Surrogate-model predictions

2H-tungsten diselenide, Mn at the W position paired with O at the Se position by surrogate HSE → pairing energy (positive if bound) for Mn_W^{×} + O_Se^{×} ⇌ (Mn_W–O_Se)^{×} 0.12 eV
wurtzite AlN (P63mc), C on N's site next to P on N's site by ML-predicted HSE → pairing energy (positive if bound) for C_N^{×} + P_N^{•} ⇌ (C_N–P_N)^{•} 1.29 eV
θ-Al2O3 (C2/m), Mg on Al's site next to Mg on Al's site by ML-HSE → pairing energy (positive if bound) for Mg_Al^{×} + Mg_Al^{×} ⇌ (Mg_Al–Mg_Al)^{×} 0.42 eV
4H-silicon carbide (#186), Ag at the Si position paired with vanadium at the Si position by ML-HSE → pairing energy (positive if bound) for EF at midgap 0.94 eV
m-hafnium oxide, Ag at the Hf position paired with Lu at the Hf position by ML-HSE → pairing energy (positive if bound) for neutral pair from neutral constituents 0.83 eV
monoclinic zirconia (#14), Sc at the Zr position paired with a Zr vacancy defect by ML-estimated HSE → pairing energy (positive if bound) for Sc_Zr′ + Vac_Zr′′′′ ⇌ (Sc_Zr–Vac_Zr)′′′′′ -0.57 eV
wurtzite GaN (P63mc), C on N's site next to F on N's site by estimated HSE → pairing energy (positive if bound) for EF at the CBM 0.42 eV
InGaZnO4 (P2/m), Ta on Ga's site next to Y on Ga's site, an ordered alloy by surrogate HSE → pairing energy (positive if bound) for neutral pair from neutral constituents 0.19 eV
zinc-blende Si0.5Ge0.5, Bi at the Si position paired with Sb at the Si position, atomically ordered alloy by ML-HSE → pairing energy (positive if bound) for Bi_Si′ + Sb_Si^{•} ⇌ (Bi_Si–Sb_Si)^{×} 0.21 eV